Estimated by a model fitted to DFT

- I4/mcm Fe2B(101) on P21/m TaS3(10-1): estimated r2SCAN+rVV10 work of separation 1.4 J/m²
- P-3m1 Ni2In3(01-11) on Fm-3m GdSb(100): estimated r2SCAN+rVV10 work of separation 1.5 J/m²
- SrGa$_4$(103)/IrGe(011) stack: estimated r2SCAN+rVV10 work of separation 2.1 J/m²
- I4/mmm TaNi2(112) on Pm-3m YbHg(100): estimated r2SCAN+rVV10 work of separation 2.9 J/m²
- Ni(111)/Cu$_2$SiSe$_3$(010) stack: estimated r2SCAN+rVV10 (remark: this method failed a lab check: work of separation) work of separation 2.2 J/m²
- HfRu(110)/Zr$_5$Te$_4$(100) stack: estimated r2SCAN+rVV10 work of separation 1.7 J/m²
- P3112 V6C5(0001) on Pm-3m HoTl(111): estimated r2SCAN+rVV10 work of separation 3.5 J/m²
- NbP(101)/Ni$_2$B(101) stack: estimated r2SCAN+rVV10 work of separation 3.8 J/m²